Formula  Symmetry  Method  Remark  Result
Ga0.59Ta0.33Mg0.08O1.79 glass  -  an ML model of a learned potential  -  specific mass 5.39 g/cm3
ZnGe6SbAsRh  I-42m, tetragonal  ML-DFT-r2SCAN  -  estimated band gap Eg 0.00 eV
Mg6HIrAu3  Imm2, orthorhombic  ML-DFT-r2SCAN  -  estimated band gap Eg 0.00 eV
Y6MnNb2BiB3Os2  P31m  ML-DFT-r2SCAN  -  estimated band gap Eg 0.00 eV
HfNbCr4  F-43m, cubic  ML-DFT-HSE06  -  estimated band gap Eg 0.00 eV
amorphous Ge4Se63Te33  -  ML-r2SCAN with HSE06's shift  a learned potential made the glass; this method failed a lab check  estimated Tauc optical gap 0.89 eV
Si0.67Al0.21Zr0.12O1.895 glass  -  ML-DFT-r2SCAN  a learned potential made the glass  static dielectric constant 5.45
SiO2/HfO2 (amorphous, oxide dipole layer with Ti/U = 75/25)  -  ML-DFT-r2SCAN  a learned potential made the glass; this method failed a lab check; the HfO2 is largely crystalline  gate threshold voltage shift -0.181 V
R3m MoS2(0001) covered by P6_3/mmc Sr(0001)  -  ML-r2SCAN+rVV10 with HSE06 band edges  this method failed a lab check  n-type Schottky barrier height 0.46 eV
Ti3Ru4Zn (0001) surface  R-3m, rhombohedral  ML-r2SCAN+rVV10  -  vacuum work function 4.54 eV
Ni2ZrSn2O8  R3, rhombohedral  ML-DFT-HSE06  -  estimated band gap Eg 3.65 eV
Mg2NiIn (21-30) surface  P6_3/mmc, hexagonal  ML-DFT-r2SCAN  -  vacuum work function 3.91 eV